Neural-network predictions for real and hypothetical materials (not simulated directly):

We ran ML-r2SCAN+rVV10 on triclinic Ba4SrSc4SiO13 (space group #2) (at 300 K) and found that its lattice thermal conductivity without isotope scattering is 2.29 W/m·K.
When zinc oxide (10-10) covered by titanium monoantimonide is calculated with ML-r2SCAN with HSE06 band edges (remark: this method failed a lab check), the φ_Bn is -0.42 eV.
We ran ML-DFT (r2SCAN) on MgZnGe14 (space group Amm2) and found that its ω_p is 2.37 eV.
We ran ML-DFT (r2SCAN) on the (111) surface of orthorhombic SrAc2S4 (space group #62) and found that its specific surface energy is 0.64 J/m2.
We ran ML-DFT (r2SCAN) on the (0001) surface of hexagonal CsSn18Mo3C18O6 (space group #189) and found that its specific surface energy is 0.13 J/m2.
We ran ML-r2SCAN+rVV10 on rhombohedral In2TeSe (space group #160) (remark: without LO-TO splitting) and found that its highest Γ-point phonon frequency is 210 1/cm.
When I4_1/a barium tungstate (001)/R-3m NaInS2(10-14) is calculated with ML-r2SCAN+rVV10 (remark: this method failed a lab check), the ideal work of separation (W_sep) is 0.62 J/m2.
We ran ML-r2SCAN+rVV10 on P63/mmc Hf(0001) on Pm-3m YZn(100) (remark: this method failed a lab check) and found that its ideal work of separation (W_sep) is 3.31 J/m2.
We ran ML-hybrid DFT (HSE06) on tetragonal Ag2HfGeO5 (space group #76) and found that its estimated band-gap energy is 2.65 eV.
When amorphous Ge52Te21Se27 is calculated with ML-r2SCAN+rVV10 (remark: a learned potential made the glass), the formation energy is -0.02 eV atom⁻¹.
We ran ML-r2SCAN+rVV10 with HSE06 band edges on a Pbcn dimolybdenum carbide (101) contact on Pnnm ruthenium diantimonide (010) (remark: this method failed a lab check) and found that its φ_Bn is -0.11 eV.
When a neutral Be vacancy in Be2GeSnP4 (space group I-4) (Be-rich) is calculated with ML-DFT (r2SCAN), the defect formation energy is 3.47 eV.
When Ti2PdSb3 (space group P63/mmc) is calculated with ML-DFT (r2SCAN), the B_0 is 101 GPa.
We ran ML-r2SCAN+rVV10 on P3221 SiO2(01-11) on Cc Cu2GeSe3(010) (remark: this method failed a lab check) and found that its ideal work of separation (W_sep) is 1.13 J/m2.
When Cu3Au(111) on La2O3(0001) (A-type sesquioxide structure) is calculated with ML-r2SCAN+rVV10 with HSE06 band edges, the φ_Bn is 2.50 eV.
We ran ML-RPBE on the (10-10) surface of Zr6Si2P (space group P-62m) and found that its DFT (RPBE) adsorption energy for H* is -1.21 eV.